{"compound": "rhombohedral Ba5NbV2PO14", "space_group": "R-3m", "method": "ML-r2SCAN+U", "elastic modulus c13 [GPa]": 58}